Surrogate-model predictions

Task: estimate the estimated HSE06 result for vanadium interstitial migration in monoclinic HfO2 (2+ charge state).
Answer: migration barrier 3 eV

Task: estimate the ML-predicted HSE06 result for substitutional Hf on the Ge sublattice beside F at a Si site in SiGe, ordered as zinc blende (the real alloy is random) (remark: shallow levels aren't counted).
Answer: 0/-1 charge-state transition energy above the VBM 0.67 eV